Estimated by a model fitted to DFT

## NbTe2 (10-1) (C2/m) covered by V6Si5 (010) (Ibam)
surrogate r²SCAN+rVV10 results
work of interfacial separation: 1.36 J/m²

## P63/mcm Zr5Ge3(0001) on P63/mmc Mg(0001)
surrogate r²SCAN+rVV10 results
work of interfacial separation: 1.93 J/m²

## SrMnO3 (100) (Pm-3m) covered by Mo2N (001) (I41/amd)
surrogate r²SCAN+rVV10 results
remark: this method failed a lab check: work of separation
work of interfacial separation: 3.33 J/m²

## Ti2GaC (0001) (P63/mmc) covered by Ni3Sn4 (20-1) (C2/m)
surrogate r²SCAN+rVV10 results
work of interfacial separation: 3.71 J/m²

## Pnma Sr2Sn(100) on I4/mmm Ba4Sb2O(001)
surrogate r²SCAN+rVV10 results
work of interfacial separation: 0.97 J/m²

## Fm-3m Co(100) on Fm-3m VH2(111)
surrogate r²SCAN+rVV10 results
work of interfacial separation: 3.94 J/m²

## HgI2 (001) (P42/nmc) covered by Mo5Si3 (100) (I4/mcm)
surrogate r²SCAN+rVV10 results
remark: this method failed a lab check: work of separation
work of interfacial separation: 1.48 J/m²

## ZrSiO4 (110) (I41/amd) covered by CaTi2O4 (001) (Cmcm)
surrogate r²SCAN+rVV10 results
remark: this method failed a lab check: work of separation
work of interfacial separation: 1.39 J/m²

## TiSb2 (110) (I4/mcm) covered by SrSn2As2 (0001) (R-3m)
surrogate r²SCAN+rVV10 results
work of interfacial separation: 0.78 J/m²

## I4/mmm Ba3In2O6(001) on P-3m1 CaMg2As2(10-11)
surrogate r²SCAN+rVV10 results
work of interfacial separation: 1.15 J/m²

## MgB2 (10-11) (P6/mmm) covered by Ru (10-10) (P63/mmc)
surrogate r²SCAN+rVV10 results
work of interfacial separation: 4.12 J/m²

## Rh (110) (Fm-3m) covered by Mo2GaC (0001) (P63/mmc)
surrogate r²SCAN+rVV10 results
work of interfacial separation: 5.57 J/m²

## BeO (10-10) (P63mc) covered by Mo (100) (Im-3m)
surrogate r²SCAN+rVV10 results
remark: this method failed a lab check: work of separation
work of interfacial separation: 1.37 J/m²

## Zr2Se (110) (Pnnm) covered by Fe3Al2Si4 (010) (Cmcm)
surrogate r²SCAN+rVV10 results
work of interfacial separation: 3.37 J/m²

## Sb2Te (0001) (P-3m1) covered by TbHg (111) (Pm-3m)
surrogate r²SCAN+rVV10 results
work of interfacial separation: 2.19 J/m²

## LiF (100) (Fm-3m) covered by CaMg2Bi2 (10-11) (P-3m1)
surrogate r²SCAN+rVV10 results
work of interfacial separation: 0.43 J/m²